Formula, Method, Remark, Result
"R-3m SrNiF6(10-10) on P63/mmc AgAlO2(11-20), fit 2", ML-r²SCAN+rVV10 with HSE06 band edges, -, barrier height for holes going from SrNiF6 to AgAlO2 -2.67 eV
cubic TiNiSn (110) covered by orthorhombic GdAlO3 (100), ML-r²SCAN+rVV10 with HSE06 band edges, 4f levels left out, barrier height for holes going from GdAlO3 to TiNiSn -3.84 eV
Pm-3m KMgH3(100) on 4H SiC(0001)A, ML-r²SCAN+rVV10 with HSE06 band edges, -, barrier height for holes going from KMgH3 to SiC -1.08 eV
cubic La2O3 (110) covered by cubic MgAl2O4 (100), ML-r²SCAN+rVV10 with HSE06 band edges, -, barrier height for holes going from MgAl2O4 to La2O3 -1.37 eV
trigonal InSiTe3 (0001) covered by cubic Li2S (111), ML-r²SCAN+rVV10 with HSE06 band edges, -, barrier height for holes going from Li2S to InSiTe3 -0.04 eV
cubic KCl (100) covered by orthorhombic InS (101), ML-r²SCAN+rVV10 with HSE06 band edges, -, barrier height for holes going from InS to KCl 2.64 eV
cubic Y2O3 (110) covered by rhombohedral CsICl2 (01-12), ML-r²SCAN+rVV10 with HSE06 band edges, -, barrier height for holes going from CsICl2 to Y2O3 -0.17 eV
orthorhombic MoO3 (100) covered by cubic CsH (100), ML-r²SCAN+rVV10 with HSE06 band edges, -, barrier height for holes going from CsH to MoO3 2.66 eV
cubic SrTiO3 (110) covered by rhombohedral ZnSnF6 (01-12), ML-r²SCAN+rVV10 with HSE06 band edges, -, barrier height for holes going from ZnSnF6 to SrTiO3 -2.98 eV
RbAuO2 (010) [Pmmm] covered by cubic PbS (100), ML-r²SCAN+rVV10 with HSE06 band edges, -, barrier height for holes going from PbS to RbAuO2 0.04 eV
trigonal HfS2 (0001) covered by orthorhombic Ca3SiO (001), ML-r²SCAN+rVV10 with HSE06 band edges, -, barrier height for holes going from Ca3SiO to HfS2 1.77 eV
P-421m BaS3(100) on F-43m ZnS(110), ML-r²SCAN+rVV10 with HSE06 band edges, -, barrier height for holes going from BaS3 to ZnS 0.31 eV
rhombohedral MoS2 (0001) covered by α-Cr2O3 (01-12), ML-r²SCAN+rVV10 with HSE06 band edges, -, barrier height for holes going from Cr2O3 to MoS2 -1.18 eV
hexagonal MoTe2 (0001) covered by orthorhombic Bi2O2S (021), ML-r²SCAN+rVV10 with HSE06 band edges, -, barrier height for holes going from Bi2O2S to MoTe2 -0.22 eV
orthorhombic Ag3PS4 (100) covered by monoclinic SrNb2O6 (011), ML-r²SCAN+rVV10 with HSE06 band edges, -, barrier height for holes going from SrNb2O6 to Ag3PS4 -1.54 eV
orthorhombic InPO4 (011) covered by cubic GaN (110), ML-r²SCAN+rVV10 with HSE06 band edges, -, barrier height for holes going from GaN to InPO4 1.43 eV
zircon-type ZrSiO4 (100) covered by rhombohedral RbLuS2 (0001), ML-r²SCAN+rVV10 with HSE06 band edges, -, barrier height for holes going from RbLuS2 to ZrSiO4 5.51 eV
monoclinic In2O3 (100) covered by rock-salt LiF (100), ML-r²SCAN+rVV10 with HSE06 band edges, -, barrier height for holes going from LiF to In2O3 -2.63 eV
P3221 SiO2(10-10) on Fddd Sc2Se3(001), ML-r²SCAN+rVV10 with HSE06 band edges, -, barrier height for holes going from SiO2 to Sc2Se3 -3.33 eV
hexagonal Al5C3N (0001) covered by tetragonal PbTiO3 (100), ML-r²SCAN+rVV10 with HSE06 band edges, -, barrier height for holes going from PbTiO3 to Al5C3N -1.47 eV
orthorhombic Rb2PtS2 (001) covered by cubic GaP (110), ML-r²SCAN+rVV10 with HSE06 band edges, -, barrier height for holes going from GaP to Rb2PtS2 -1.24 eV
cubic GeTe (100) covered by zircon-type HfSiO4 (110), ML-r²SCAN+rVV10 with HSE06 band edges, -, barrier height for holes going from HfSiO4 to GeTe -5.22 eV
cubic MgRh2O4 (100) covered by cubic Xe (110), ML-r²SCAN+rVV10 with HSE06 band edges, -, barrier height for holes going from Xe to MgRh2O4 -2.30 eV
tetragonal AgGaSe2 (101) covered by monoclinic ZrO2 (110), ML-r²SCAN+rVV10 with HSE06 band edges, -, barrier height for holes going from ZrO2 to AgGaSe2 -2.40 eV
R-3m NaLuS2(0001) on Fd-3m Ge(100), ML-r²SCAN+rVV10 with HSE06 band edges, -, barrier height for holes going from NaLuS2 to Ge -1.24 eV
Fd-3m MgIn2S4(100) on C2/m Ga2O3(100), ML-r²SCAN+rVV10 with HSE06 band edges, -, barrier height for holes going from MgIn2S4 to Ga2O3 0.69 eV
R-3m Bi2Te3(0001) on Pm-3m CsCl(110), ML-r²SCAN+rVV10 with HSE06 band edges, -, barrier height for holes going from Bi2Te3 to CsCl 1.55 eV
monoclinic HfS3 (001) covered by perovskite YScO3 (100), ML-r²SCAN+rVV10 with HSE06 band edges, -, barrier height for holes going from YScO3 to HfS3 -0.23 eV
orthorhombic SiS2 (010) covered by hexagonal Li3P (0001), ML-r²SCAN+rVV10 with HSE06 band edges, -, barrier height for holes going from Li3P to SiS2 3.36 eV
monoclinic HfS3 (001) covered by hexagonal SrAs (10-10), ML-r²SCAN+rVV10 with HSE06 band edges, -, barrier height for holes going from SrAs to HfS3 1.26 eV
Pnnm FeAs2(010) on P-3m1 ZrS2(0001), ML-r²SCAN+rVV10 with HSE06 band edges, -, barrier height for holes going from FeAs2 to ZrS2 0.42 eV
hexagonal BN (0001) covered by tetragonal MgSiAs2 (101), ML-r²SCAN+rVV10 with HSE06 band edges, -, barrier height for holes going from MgSiAs2 to BN 2.30 eV